# Machine-learning estimates for real and hypothetical materials

ML-DFT (r2SCAN) run on Al2FePd5Rh (No. 8) finished: plasma frequency = 3.8 eV
ML-r2SCAN+rVV10 run on Cd8Zn3RhTe12 (P1) (remark: without LO-TO splitting) finished: highest zone-center phonon frequency = 189 cm-1
ML-r2SCAN+D3 run on glassy Si14Te18Se68 (remark: a learned potential made the glass) finished: predicted gap without tail states = 1.5 eV
an ML model of a dielectric-dependent hybrid with spin–orbit coupling run on BiScO3–LaAlxY1−xO3 (x = 0.5) heterointerface, strained to YScO3 (001) (remark: this method failed a lab check) finished: electron barrier from the first layer into the second = 2.3 eV
ML-DFT (r2SCAN) run on Ca2SnSbO6 (No. 216) finished: mean linear thermal expansion at 300 K = 12 ppm/K
an ML model of the study of adsorption in HSE06+D4 (starting from r2SCAN's structures) run on Y2TlPb3 (No. 38), (011) surface plane finished: adsorption energy of O by HSE06+D4 = -1.5 eV
ML-DFT (r2SCAN) run on Cd3InGa2As3S3 (No. 2), temperature: 300 finished: mean lattice thermal conductivity with one isotope of each element at 300 K by the Boltzmann equation in r2SCAN = 7 W/(m K)
ML-DFT (r2SCAN) run on Y2TiCrC3 (C2/m), (102) surface finished: work function = 3.2 eV
ML-hybrid DFT (HSE06) run on Rb8YLu7Mn8Se24 (No. 2) finished: predicted band gap = 2.7 eV
ML-PBE0 run on CaGa2O4 (No. 63) finished: static dielectric constant = 22
ML-hybrid DFT (HSE06) run on PdZn3F8 (No. 8) finished: predicted band gap = 3.4 eV
ML-r2SCAN with HSE06 band edges run on MgGa2SiN4 (No. 121), Ga antisite on the Si site (Ga_Si) (remark: further charges may be stable) finished: transition level above valence band (0/-1) = 0.9 eV
ML-DFT (r2SCAN) run on TiCu contact to AlSb (110) finished: interface energy = 0.4 J/m²
ML-DFT (r2SCAN) run on TaRu contact to O-terminated diamond (110) finished: interface energy = -2.7 J/m²
ML-r2SCAN+D3 run on glassy Ge27Si14Se56S3 (remark: a learned potential made the glass) finished: predicted gap without tail states = 1.9 eV
ML-r2SCAN+rVV10 run on Ba2HgSe2 (No. 129), neutral vacancy on the Se sublattice (V_Se), Se-rich finished: formation energy = 3.8 eV
an ML model of a dielectric-dependent hybrid with spin–orbit coupling run on SrTiO3/CaSnO3 on LaScO3(001) (remark: this method failed a lab check) finished: hole barrier from the first layer into the second = 1.1 eV
ML-r2SCAN+rVV10 run on double-layer GeCaTe3 (remark: this method failed a lab check) finished: work of separation = 0.27 J/m²
ML-r2SCAN+rVV10 with HSE06 band edges run on Rb2Te3 (No. 62), H at an interstitial site (H_i) (remark: further charges may be stable) finished: transition level above valence band (0/-1) = 0.8 eV
ML-r2SCAN with HSE06's shift run on glassy 29.5B2O3·25.6K2O·45SiO2 (remark: a learned potential made the glass; this method failed a lab check) finished: predicted Tauc gap = 6.4 eV
ML-r2SCAN+D3 run on amorphous Ga7Ge8Te85 (remark: a learned potential made the glass) finished: predicted gap without tail states = 0.9 eV
ML-DFT (r2SCAN) run on Li4Sr2CaSi2N6 (No. 12), (201) surface plane finished: surface energy = 0.9 J/m2
ML-HSEsol run on Y3AgSiS7 (No. 173) finished: static dielectric constant = 15
ML-r2SCAN+U run on Cd2SiGeO6 (No. 7), (11-2) surface plane finished: surface energy = 1.0 J/m2